According to ML-r2SCAN, a crystalline W$_{3}$Ta gate electrode on amorphous SiO$_{2}$ (remark: a learned potential made the glass; this method failed a lab check) has a Φ$_{m}$,eff of 4.24 eV. At the ML-r2SCAN level, a crystalline W$_{3}$Pt gate electrode on amorphous Al$_{2}$O$_{3}$ (remark: a learned potential made the glass; this method failed a lab check) shows a Φ$_{m}$,eff of 4.62 eV. According to ML-r2SCAN, Pb3Cu on amorphous HfSiO4 (remark: a learned potential made the glass; this method failed a lab check) has a Φ$_{m}$,eff of 4.26 eV. According to ML-r2SCAN, crystalline Ru3Pt on amorphous HfO2 (remark: a learned potential made the glass; this method failed a lab check) has a Φ$_{m}$,eff of 4.78 eV. According to ML-r2SCAN, crystalline NbTa on amorphous ZrO2 with 7 O/nm² between them (remark: a learned potential made the glass; this method failed a lab check) has a Φ$_{m}$,eff of 3.85 eV. According to ML-r2SCAN, In3Cu on amorphous Al2O3 (remark: a learned potential made the glass; this method failed a lab check) has a Φ$_{m}$,eff of 3.99 eV. At the ML-r2SCAN level, Pt3Ni on amorphous ZrO2 with 4.5 O/nm² between them (remark: a learned potential made the glass; this method failed a lab check) shows a Φ$_{m}$,eff of 5.70 eV. At the ML-r2SCAN level, a Sr$_{3}$Ca gate electrode on amorphous HfSiO$_{4}$ (remark: a learned potential made the glass; this method failed a lab check) shows a Φ$_{m}$,eff of 3.63 eV. According to ML-r2SCAN, largely disordered MgNi on amorphous HfO2 (remark: a learned potential made the glass; this method failed a lab check) has a Φ$_{m}$,eff of 3.58 eV. At the ML-r2SCAN level, a Mo$_{3}$Re gate electrode on amorphous Al$_{2}$O$_{3}$ (remark: a learned potential made the glass; this method failed a lab check) shows a Φ$_{m}$,eff of 3.98 eV. According to ML-r2SCAN, AuLa on amorphous HfSiO4 (remark: a learned potential made the glass; this method failed a lab check) has a Φ$_{m}$,eff of 3.76 eV. At the ML-r2SCAN level, crystalline Pb on amorphous SiO2 (remark: a learned potential made the glass; this method failed a lab check) shows a Φ$_{m}$,eff of 3.88 eV.